Machine-learning estimates, not calculations

| Compound | Functional | Remark | Result |
|---|---|---|---|
| platinum(001) on a MgB-terminated magnesium diboride (10−14) substrate | ML-estimated r2SCAN+rVV10 | this method has passed no lab check, and failed one on pairs that react | interfacial cleavage energy 4.19 J/m^2 |
| R-3m PtTe(0001) on Fm-3m LaSb(100) | ML-estimated r2SCAN+rVV10 | - | work of separation (WoS) 0.73 J/m^2 |
| TmIn3(100)/copper(111) junction | ML-estimated r2SCAN+rVV10 | - | work of separation (WoS) 2.48 J/m^2 |
| Nb3B4(001)/LaAsTe(100) junction | ML-estimated r2SCAN+rVV10 | this method failed a lab check: work of separation | work of separation (WoS) 2.22 J/m^2 |
| P6/mmm LaCu2(0001) on P-62m Pd2Ge(11-21) | ML-estimated r2SCAN+rVV10 | - | work of separation (WoS) 2.48 J/m^2 |
| zirconium monotelluride (10-11)/Sr3BiN(110) junction | ML-estimated r2SCAN+rVV10 | this method failed a lab check: work of separation | work of separation (WoS) 0.92 J/m^2 |
| thulium(0001)/body-centered cubic tungsten(100) junction | ML-estimated r2SCAN+rVV10 | - | work of separation (WoS) 3.91 J/m^2 |
| La2GeI2(0001)/arsenic trisulfide (010) junction | ML-estimated r2SCAN+rVV10 | - | work of separation (WoS) 0.19 J/m^2 |
| lithium bromide (110)/CdZnTe2(100) [zincblende (110)] junction | ML-estimated r2SCAN+rVV10 | - | work of separation (WoS) 0.22 J/m^2 |
| magnesium(0001)/Cu3Au(110) junction | ML-estimated r2SCAN+rVV10 | - | work of separation (WoS) 2.34 J/m^2 |
| Y2BiO2(103)/β-Co(100) junction | ML-estimated r2SCAN+rVV10 | - | work of separation (WoS) 1.88 J/m^2 |
| titanium dioxide (110) [P42/mnm]/barium hydride chloride (001) junction | ML-estimated r2SCAN+rVV10 | - | work of separation (WoS) 0.41 J/m^2 |
| P63/mmc Ta2AlC(0001) on I41/a CaMoO4(101) | ML-estimated r2SCAN+rVV10 | this method failed a lab check: work of separation | work of separation (WoS) 1.66 J/m^2 |
| copper(II) sulfide (0001)/lanthanum chromite (110) junction | ML-estimated r2SCAN+rVV10 | this method failed a lab check: work of separation | work of separation (WoS) 1.2 J/m^2 |
| beryllium(0001) on a dimolybdenum nitride (100) substrate | ML-estimated r2SCAN+rVV10 | this method has passed no lab check, and failed one on pairs that react | interfacial cleavage energy 3.29 J/m^2 |
| palladium monosilicide (101)/NbRu(101) junction | ML-estimated r2SCAN+rVV10 | - | work of separation (WoS) 3.53 J/m^2 |